Predictions of a model fitted to DFT for known or invented materials (not simulated directly):

Calculations on As replacing S (As_S) in Mg3VS4 in P-43m, no. 215 (growth conditions most conducive to defect formation) with ML-r2SCAN with HSE06 band edges (remark: further charges may be stable) yield a defect formation energy at mid-gap of 1.40 eV.

With ML-r2SCAN+rVV10 with HSE06 band edges, we obtain for Al replacing P (Al_P) in TiFe15P64 in C2, no. 5 (growth conditions most conducive to defect formation) (remark: further charges may be stable) a defect formation energy at mid-gap of 1.65 eV.

Calculations on Mn6AlSn2Ge2 in P4/nmm, no. 129 with ML-r²SCAN yield an electrical resistivity at 300 K of 58 uOhm cm.

Calculations on Mg2Ti7O15 in P21/m with ML-r2SCAN+U yield a compression modulus of 171 GPa.

With ML-GGA-PBEsol, we obtain for Zr3Ru3Ge2Si in P-62m a compression modulus of 201 GPa.

Calculations on RuOsS4 in P21/c with ML-r2SCAN+rVV10 yield a rigidity modulus of 138 GPa.

With ML-r2SCAN+rVV10, we obtain for amorphous Y2O3–TiO2–SiO2 (43.9 mol% Y2O3, 36 mol% TiO2, 20.1 mol% SiO2) (remark: a learned potential made the glass) a formation energy of -3.64 eV/atom.

Calculations on LaZr3F15 in R3m, no. 160 with ML-r²SCAN yield a high-frequency dielectric constant ε∞ of 2.44.